{"formula": "CuZn(110)/GaN(11−20) (wurtzite structure)", "xc": "ML-r2SCAN+rVV10", "remark": "this method failed a lab check", "interfacial work of separation [J/m²]": 1.62}
{"formula": "Ta(110)/B-terminated ReB2(0001) (rhenium diboride structure)", "xc": "ML-r2SCAN+rVV10", "remark": "this method failed a lab check", "interfacial work of separation [J/m²]": 5.27}
{"formula": "Pd(001) on W2B(101) (CuAl2 structure)", "xc": "ML-r2SCAN+rVV10", "remark": "this method failed a lab check", "interfacial work of separation [J/m²]": 5.04}
{"formula": "Ga(010) on MgF2(100) (rutile structure)", "xc": "ML-r2SCAN+rVV10", "remark": "this method failed a lab check", "interfacial work of separation [J/m²]": 0.23}
{"formula": "Ni(001)/Pd2Si(11−21) (Fe2P structure)", "xc": "ML-r2SCAN+rVV10", "remark": "this method failed a lab check", "interfacial work of separation [J/m²]": 3.77}
{"formula": "Rh(111)/VB(111) (CrB structure)", "xc": "ML-r2SCAN+rVV10", "remark": "this method failed a lab check", "interfacial work of separation [J/m²]": 5.27}
{"formula": "Ag(111)/MoC(10−11) (tungsten carbide structure)", "xc": "ML-r2SCAN+rVV10", "remark": "this method failed a lab check", "interfacial work of separation [J/m²]": 2.33}
{"formula": "TiN(001)/O-terminated PtCoO2(0001) (delafossite structure)", "xc": "ML-r2SCAN+rVV10", "remark": "this method failed a lab check", "interfacial work of separation [J/m²]": 2.96}
{"formula": "Pt(001)/VN(110) (rock salt structure)", "xc": "ML-r2SCAN+rVV10", "remark": "this method failed a lab check", "interfacial work of separation [J/m²]": 3.66}
{"formula": "Pb(111)/ZrC(110) (rock salt structure)", "xc": "ML-r2SCAN+rVV10", "remark": "this method failed a lab check", "interfacial work of separation [J/m²]": 2.29}
{"formula": "Ru(0001)/Pt2Si(112) (ThH2 structure)", "xc": "ML-r2SCAN+rVV10", "remark": "this method failed a lab check", "interfacial work of separation [J/m²]": 4.04}
{"formula": "Cu(111)/Al-terminated Ti2AlC(0001) (211 MAX structure)", "xc": "ML-r2SCAN+rVV10", "remark": "this method failed a lab check", "interfacial work of separation [J/m²]": 3.29}